Machine-learning estimates, not calculations

Q: What does ML-r2SCAN+rVV10 give for P-3m1 NiTe2(0001) on Pa-3 PdSb2(100)?
A: The work of separation is 0.7 J/m².

Task: estimate the ML-r2SCAN+rVV10 result for the ScSi (010) (Cmcm)/Sn (110) (I4<sub>1</sub>/amd) interface.
Answer: work of separation 1.6 J/m²